Estimates for ideal, clean interfaces

compound & functional & remark & work of separation [J/m²] \\
\hline
K(110) (Im3̄m)/PdAs₂(110) (Pa3̄) & estimated r2SCAN+rVV10 & - & 1.2 \\
SrZn₂As₂(0001) (P3̄m1)/InSe(0001) (P6̄m2) & estimated r2SCAN+rVV10 & - & 0.5 \\
Co(100) (Fm3̄m)/V(100) (Im3̄m) & estimated r2SCAN+rVV10 & - & 4.5 \\
ScTe(101̄0) (P6₃/mmc)/CaAg(010) (Cmcm) & estimated r2SCAN+rVV10 & - & 0.6 \\
KNdS₂(0001) (R3̄m)/RbI(110) (Fm3̄m) & estimated r2SCAN+rVV10 & - & 0.3 \\
Dy₂O₂Te(101) (I4/mmm)/ZrSe₂(0001) (P3̄m1) & estimated r2SCAN+rVV10 & - & 0.5 \\
Sr₂Nb₅O₉(001) (P4/mmm)/Ag₂SiS₃(001) (P2₁/c) & estimated r2SCAN+rVV10 & this method failed a lab check: work of separation & 0.9 \\
Fd-3m PrPt2(110) on Im-3m W(110) & estimated r2SCAN+rVV10 & - & 4.1 \\
Cr₃C₂(001) (Pnma)/YSi₂(001) (I4₁/amd) & estimated r2SCAN+rVV10 & - & 4.1 \\
Pbcn W2C(101) on Pm-3m YZn(100) & estimated r2SCAN+rVV10 & - & 4 \\
Be(0001) in contact with SrO(110) & estimated r2SCAN+rVV10 & this method failed a lab check: a work of adhesion's change between two substrates & 1.6 \\
P63/mmc C(0001) on R-3c InF3(01-12) & estimated r2SCAN+rVV10 & this method failed a lab check: work of separation & 0.2 \\